Estimates, from a fitted model

For each compound: ML-estimated band gap [eV]; ML-estimated formation enthalpy [eV per atom]
K3VO4·8H2O is 4.3, -1.33
Cs2S6Sn2Zn is 2.9, -0.97
Cu2V3HO9 is 1.6, -1.90
CeCoMo2O8 (Pbca, #61) is 2.0, -2.35
MgAg2Sn0.67Si0.33S4 is 2.5, -0.69
LiSi0.25Pb0.75B6 is 1.7, -0.15
CsSn0.9Ge0.1Br3 (Pm-3m, #221) is 1.8, -1.36
Rb2S8Sn3Zn is 2.6, -0.86
Mg0.5Be0.5Se is 4.3, -1.17
Cd0.48Zn0.32In2.1Ag0.1Te4 is 1.1, -0.43
La8Sb1.25In0.75S15 is 2.2, -2.03
CaCr0.97Mo0.03H2O5 is 2.7, -1.91
Ba4Al5NiSe12 is 2.1, -1.55
InPS3.4Se0.6 is 3.0, -0.50
K3Ta0.5Nb1.5Ag3Se8 is 1.8, -0.86
Ba3GeSe5 is 2.1, -1.69
Sr5In3.8Cr0.2Te4S7 is 1.9, -1.46
Ag3Na(MoO4)2 is 3.2, -1.45
Ni0.4Zn0.6O is 3.3, -1.56
FeHo25O39 (I23, #197) is 4.4, -3.81
PbSe0.74S0.26 is 0.25, -0.50
Sr1.46Ba0.54NiMoO6 is 2.1, -2.51
EuI3 is 1.7, -1.50
Ag2BCsSe12Y6 is 1.7, -1.60